crystal	functional	valence offset (film less substrate) [eV]
Fm-3m MgSe(100) on Pm-3m RbAu(110)	ML-r²SCAN+rVV10 with HSE06 band edges	-1.25